Surrogate-model predictions

| Formula | Symmetry | System | Method | Remark | Result |
|---|---|---|---|---|---|
| monoclinic ZrO2 | P21/c | Y on Zr's site next to interstitial K | estimated HSE06 hybrid DFT | - | Eb (energy cost of separating the pair) for Fermi level in the middle of the gap 0.33 eV |
| wurtzite gallium(III) nitride | - | P-Li pair (P_Ga–Li_i) | surrogate HSE06 hybrid DFT | - | Eb (energy cost of separating the pair) for neutral defects 0.58 eV |
| monoclinic HfO2 | P21/c | Cu on Hf's site next to Nb on Hf's site | estimated HSE06 hybrid DFT | - | Eb (energy cost of separating the pair) for Cu_Hf[1+] + Nb_Hf[1+] → (Cu_Hf-Nb_Hf)[2+] 0.03 eV |
| alpha-aluminium oxide | - | As-Ga pair (AsO–GaAl) | surrogate HSE06 hybrid DFT | - | Eb (energy cost of separating the pair) for Fermi level in the middle of the gap 0.47 eV |
| SiC | F-43m | Re migration by the vacancy mechanism, 3C, on Si's site, paired with a vacancy of Si, charge +1 | ML-estimated HSE06 hybrid DFT | - | migration barrier 5.91 eV |
| InGaZnO4 | P2/m | Ca on Zn's site next to Si on In's site, an ordered alloy | estimated HSE06 hybrid DFT | - | Eb (energy cost of separating the pair) for Ca_Zn[1+] + Si_In[1+] → (Ca_Zn-Si_In)[2+] 0.22 eV |
| 2H-molybdenum(IV) sulfide | - | Al-Ga pair (AlMo–GaS) | ML-predicted HSE06 hybrid DFT | - | Eb (energy cost of separating the pair) for Fermi level at the valence band maximum 1.32 eV |
| cubic gallium antimonide | - | Be-In pair (BeGa–InGa) | ML-HSE06 hybrid DFT | - | Eb (energy cost of separating the pair) for Be_Ga[1−] + In_Ga[0] → (Be_Ga-In_Ga)[1−] 0.02 eV |
| wurtzite ZnO | P63mc | interstitial C next to interstitial H | ML-HSE06 hybrid DFT | - | Eb (energy cost of separating the pair) for neutral defects 0.91 eV |
| alpha-quartz silicon dioxide | P3_221 | C-Sb pair (CO–SbSi) | estimated HSE06 hybrid DFT | shallow levels aren't counted | (1−/0) defect level above the top of the valence band 4.74 eV |
| alpha-stannous oxide | P4/nmm | P-vacancy pair (PO–VO) | estimated HSE06 hybrid DFT | - | Eb (energy cost of separating the pair) for neutral defects 0.79 eV |
| beta-silicon nitride | - | Li-vacancy pair (LiSi–VSi) | surrogate HSE06 hybrid DFT | shallow levels aren't counted | (4−/3−) defect level above the top of the valence band 3.06 eV |
| wurtzite aluminum nitride | - | As-vacancy pair (AsN–VN) | ML-estimated HSE06 hybrid DFT | - | Eb (energy cost of separating the pair) for As_N[1+] + V_N[1+] → (As_N-V_N)[2+] 0.45 eV |
| hexagonal La2O3 | P-3m1 | As on O's site next to Sb on La's site | estimated HSE06 hybrid DFT | - | Eb (energy cost of separating the pair) for As_O[1−] + Sb_La[2+] → (As_O-Sb_La)[1+] 1.85 eV |
| c-indium sesquioxide | - | Ca-F pair (Ca_In–F_i) | estimated HSE06 hybrid DFT | shallow levels aren't counted | (2−/1−) defect level above the top of the valence band 1.56 eV |
| zircon-type ZrSiO4 | - | diffusion of interstitial Pt, q=+1 | ML-r2SCAN meta-GGA | - | migration barrier 0.66 eV |